Estimated by a model fitted to DFT

surrogate r²SCAN+rVV10 run on perovskite GdScO3(100) deposited on hexagonal GaN(11-20) finished: work of separation = 1.7 J/m²
surrogate r²SCAN+rVV10 run on orthorhombic Nb2B3(010) deposited on cubic BeS(110) (remark: this method failed a lab check: work of separation) finished: work of separation = 1.82 J/m²
surrogate r²SCAN+rVV10 run on bcc Li(110) deposited on cubic ZrRu(111) finished: work of separation = 2.58 J/m²
surrogate r²SCAN+rVV10 run on orthorhombic YGe3(010) deposited on rhombohedral SmSI(0001) (remark: this method failed a lab check: work of separation) finished: work of separation = 0.91 J/m²
surrogate r²SCAN+rVV10 run on Pm-3m MgPd(100) on P-4m2 AlInP2(100) [zincblende (110)] (remark: this method failed a lab check: work of separation) finished: work of separation = 2.42 J/m²
surrogate r²SCAN+rVV10 run on cubic ThN(111) deposited on tetragonal CdZnTe2(112) [zincblende (110)] (remark: this method failed a lab check: work of separation) finished: work of separation = 1.65 J/m²
surrogate r²SCAN+rVV10 run on P42/m PdS(001) on P4/nmm LaSF(001) finished: work of separation = 0.75 J/m²
surrogate r²SCAN+rVV10 run on orthorhombic CaBr2(010) deposited on tetragonal SnO2(110) finished: work of separation = 1.19 J/m²